{"compound": "Bi2Sb4Pd3Rh3", "space_group": "Imm2", "system": "(121) surface", "method": "ML-r2SCAN meta-GGA", "energy of hydrogen adsorption with the regularized-restored SCAN (r²SCAN) functional [eV]": -0.24}
{"compound": "Zn3Be4Mg6Te13(100)", "space_group": "P-43m", "method": "ML-RPBE", "E_ads of COOH (RPBE) [eV]": 0.08}
{"compound": "SnBiAgS3(100)", "space_group": "P2_1/m", "method": "ML-RPBE", "hydrogen adsorption energy calculated with the RPBE functional [eV]": 0.94}
{"compound": "Al28BC21(11-23)", "space_group": "R3", "method": "ML-r2SCAN meta-GGA", "energy of oxygen adsorption with the regularized-restored SCAN (r²SCAN) functional [eV]": -1.96}
{"compound": "lithium metaphosphate(100)", "space_group": "Pm-3m", "method": "ML-r2SCAN meta-GGA", "r²SCAN adsorption energy of CH3 [eV]": 1.38}
{"compound": "Rh2NdGe2C(113)", "space_group": "P4/mmm", "method": "ML-r2SCAN meta-GGA", "energy of carbon adsorption with the regularized-restored SCAN (r²SCAN) functional [eV]": 2.67}
{"compound": "NiPt3Si4", "space_group": "Pm", "system": "(011) surface", "method": "ML-RPBE", "hydrogen adsorption energy calculated with the RPBE functional [eV]": -0.67}
{"compound": "La4Al2S", "space_group": "C2/m", "system": "(100) surface", "method": "ML-RPBE", "nitrogen adsorption energy calculated with the RPBE functional [eV]": -1.94}
{"compound": "Zr12Ag4C9Mg6(0001)", "space_group": "P-31m", "method": "ML-RPBE", "oxygen adsorption energy calculated with the RPBE functional [eV]": -0.75}
{"compound": "Rh3Pd2IrFe3(010)", "space_group": "Cmme", "method": "ML-RPBE", "hydrogen adsorption energy calculated with the RPBE functional [eV]": -0.23}
{"compound": "Au2LiGe(110)", "space_group": "Fm-3m", "method": "ML-r2SCAN meta-GGA", "energy of hydrogen adsorption with the regularized-restored SCAN (r²SCAN) functional [eV]": -0.01}
{"compound": "YMoRu", "space_group": "P-3", "system": "(0001) surface", "method": "ML-RPBE", "E_ads of CO (RPBE) [eV]": -2.11}
{"compound": "Pb3Zr4C2(10-10)", "space_group": "P3m1", "method": "ML-RPBE", "nitrogen adsorption energy calculated with the RPBE functional [eV]": -0.74}
{"compound": "SmCo4B", "space_group": "P6/mmm", "system": "(21-31) surface", "method": "ML-RPBE", "hydrogen adsorption energy calculated with the RPBE functional [eV]": -0.72}
{"compound": "BeHg2Ni5Ge2Te10(001)", "space_group": "I-4", "method": "ML-RPBE", "hydrogen adsorption energy calculated with the RPBE functional [eV]": 0.32}
{"compound": "MoScO2(10-10)", "space_group": "P6_3/mmc", "method": "ML-r2SCAN meta-GGA", "r²SCAN adsorption energy of CO [eV]": -1.40}
{"compound": "La2CoSi3", "space_group": "Fmmm", "system": "(131) surface", "method": "ML-RPBE", "oxygen adsorption energy calculated with the RPBE functional [eV]": -1.75}
{"compound": "Mn2MgLiTe4(100)", "space_group": "I-4", "method": "ML-BEEF-vdW, on RPBE's structures", "energy of adsorption Ead of hydrogen at the BEEF-vdW level [eV]": 0.37}
{"compound": "GaDy3(111)", "space_group": "Pm-3m", "method": "ML-RPBE", "oxygen adsorption energy calculated with the RPBE functional [eV]": -3.27}
{"compound": "Zn2Ru6Sc6Mg4C9(001)", "space_group": "C2/m", "method": "an ML model of the study of adsorption in HSE06+D4 (starting from r2SCAN's structures)", "adsorption energy ΔE_O calculated with HSE06+D4 [eV]": -0.95}
{"compound": "ErRh4P2", "space_group": "P42/mnm", "system": "(310) surface", "method": "an ML model of the study of adsorption in HSE06+D4 (starting from r2SCAN's structures)", "HSE06-D4 adsorption energy of CO [eV]": -2.48}
{"compound": "RuHg3Mg8S12(001)", "space_group": "P1", "method": "an ML model of the study of adsorption in HSE06+D4 (starting from r2SCAN+rVV10's structures)", "HSE06-D4 adsorption energy of CO [eV]": -1.10}
{"compound": "Cu2VTi3(010)", "space_group": "Cmmm", "method": "an ML model of the study of adsorption in HSE06+D4 (starting from r2SCAN's structures)", "adsorption energy ΔE_H calculated with HSE06+D4 [eV]": -1.14}
{"compound": "HfRhIr", "space_group": "P63/mmc", "system": "(0001) surface", "method": "ML-RPBE", "hydrogen adsorption energy calculated with the RPBE functional [eV]": -0.47}
{"compound": "Pd2Fe2Ti3(001)", "space_group": "I4/mmm", "method": "an ML model of the study of adsorption in HSE06+D4 (starting from r2SCAN's structures)", "adsorption energy ΔE_H calculated with HSE06+D4 [eV]": -0.44}
{"compound": "Ir2RbSb2(112)", "space_group": "I4/mmm", "method": "ML-RPBE", "nitrogen adsorption energy calculated with the RPBE functional [eV]": 0.57}
{"compound": "Bi4Hg2Fe5Pd2Te2(0001)", "space_group": "R-3m", "method": "ML-RPBE", "hydrogen adsorption energy calculated with the RPBE functional [eV]": 0.48}
{"compound": "W10Pt3Ru3Ti6Ta14(10-11)", "space_group": "P6_3mc", "method": "ML-r2SCAN meta-GGA", "r²SCAN adsorption energy of NH3 [eV]": -1.40}
{"compound": "WC", "space_group": "P-6m2", "system": "(10-10) surface", "method": "ML-RPBE", "hydrogen adsorption energy calculated with the RPBE functional [eV]": -1.32}
{"compound": "Fe2NbC2(102)", "space_group": "P-1", "method": "ML-RPBE", "sulfur adsorption energy calculated with the RPBE functional [eV]": -1.59}
{"compound": "PdCa2Si(10-1)", "space_group": "P2_1/m", "method": "ML-RPBE", "nitrogen adsorption energy calculated with the RPBE functional [eV]": -0.58}
{"compound": "IrTa3Zr4N6(130)", "space_group": "Cmcm", "method": "ML-RPBE", "hydrogen adsorption energy calculated with the RPBE functional [eV]": -0.80}